README: all listed values are machine-learned estimates of what the stated method would give and should not be cited as calculations or measurements. Some random noise has been added.

For TiN(001) (rock salt type) coated with Ta(110), with an amount of H equivalent to 0.83 ML at the boundary (remark: this method has passed no lab check, and failed one on pairs that react), the relaxed separation work (lower of the values for leaving the impurity on the film or on the substrate) expected from ML-r2SCAN+rVV10 is about 1.4 J m-2.
With ML-r²SCAN, the work of separation for an interface holding a sheet density of 9.6e14 S atoms per cm² between CuAu(101) and TiSi(210) (FeB type) (remark: not checked against measurements) is about 0.5 J m-2.
Q: What is the ML-r2SCAN+rVV10 work of separation after relaxation for TiN(001) on TaN(001) (rock salt structure) with 13.0 O atoms per square nanometre trapped beneath the film (remark: this method has passed no lab check, and failed one on pairs that react)? A: 2.06 J m-2.
Entry for Os(0001) on CaF₂(111) (fluorite type) with 10.1 atoms of S per square nanometre trapped beneath the film (remark: this method failed a lab check: a work of adhesion's change between two substrates): ML-r2SCAN+rVV10 relaxed film-substrate work of separation = 0.24 J m-2.
Turning to Ag(111) on TaN-terminated Ta₂N(11-21) (ε-Fe2N type) with 9.8 atoms/nm² of N trapped beneath the film (remark: this method has passed no lab check, and failed one on pairs that react), the ML-r2SCAN+rVV10 work of adhesion (energy per area to part the interface into relaxed surfaces, leaving the impurity where the energy is lower) amounts to 1.1 J m-2.
As for ZrC(110) (rock salt type) covered first with 8.0e14 atoms/cm² of O and then with W(110) (remark: this method has passed no lab check, and failed one on pairs that react), the relaxed work of separation (impurity left on the energetically preferred surface) with ML-r2SCAN+rVV10 comes out at 2.53 J m-2.
The ML-r²SCAN value of the work of separation for a layer of Co(0001) on a substrate of N-terminated MoN(11-20) (δ-MoN type) with 13.4 atoms/nm² of Cl sandwiched between them (remark: not checked against measurements) is 1.65 J m-2.
According to ML-r2SCAN+rVV10, the work of separation for Rh(111) on Li₂O(111) (antifluorite type) with O at an areal density of 6.2 nm^-2 between them (remark: this method failed a lab check: a work of adhesion's change between two substrates) equals 0.8 J m-2.
According to ML-r2SCAN+rVV10, the work of separation (relaxed separated slabs minus the joined interface, per unit area, with the impurity on its preferred side) for W(110) in contact with HfN(110) (rock salt type) across an interface containing 9.2 Cl atoms per square nanometre (remark: this method has passed no lab check, and failed one on pairs that react) equals about 1.3 J m-2.
For a film of In(101) on Ta₂O₅(111) (B-type pentoxide type) with O at a dose of 2.0e14 cm^-2 at the interface (remark: not checked against measurements), we find the ML-r²SCAN relaxed separation work (lower of the values for leaving the impurity on the film or on the substrate) to be 0.7 J m-2.
In this work, the work of separation (relaxed separated slabs minus the joined interface, per unit area, with the impurity on its preferred side) for In(101) deposited over 7.2 atoms/nm² of S on Al-terminated AlB₂(0001) (aluminium diboride type) (remark: this method has passed no lab check, and failed one on pairs that react) at the ML-r2SCAN+rVV10 level is 0.5 J m-2.
